Estimates, from a fitted model

ML-estimated bandgap [electron volts]
KEr0.9Y0.1S2 is 3.92
Nd0.39Lu0.61VO4 is 3.58
Fe9Si3Ag9As2S27 is 1.16
Ba2YAlTe5 is 1.46
AlCuI0.4Br3.6 is 4.14
CuP15 is 1.34
MgAg2SiS4 is 3.27
K2Ca2Zn6Se5I8 is 3.25
Ag2S0.98Se0.02 is 1.03
Rb2AgBiBr5.9I0.1 is 2.11
Sb0.24P2.76Ag7 is 0.84
HfNF (space group P4/nmm) is 3.24
GaAs0.86P0.14 (space group P63mc, no. 186) is 1.58
Mg4Te2I3 is 3.47
AgSc0.04Cr0.96ZrS4 (space group Imma, no. 74) is 1.20
Sb1.68Cu0.32S3 is 1.16
Si0.15Te0.15Pb0.85Se0.85 is 0.55
RbSe (space group I4/mcm, no. 140) is 1.92
Sc2MnSn3S10 is 1.41
GdCd2AgSe4 is 1.54
CdTe0.97Se0.03O3 is 3.68
Rb2SnI0.22Br5.78 is 2.61
TlDySe2 is 1.49
Ca3Fe2(PO4)4 is 2.58